Estimates for ideal, clean interfaces

## film of rhombohedral ZrCl2(0001) on chalcopyrite-type ZnSnSb2(110)
ML-predicted r²SCAN+rVV10 results
work of separation: 0.16 J/m2

## P63/mmc Nb2AlC(0001) on Fd-3m ZrW2(110)
ML-predicted r²SCAN+rVV10 results
work of separation: 4.83 J/m2

## I4/mmm TiAl3(001) on I4/m Nb5Se4(110)
ML-predicted r²SCAN+rVV10 results
work of separation: 1.97 J/m2

## film of tetragonal Ta2Ni(110) on hexagonal MoS2(0001)
ML-predicted r²SCAN+rVV10 results
remark: this method failed a lab check: work of separation
work of separation: 1.96 J/m2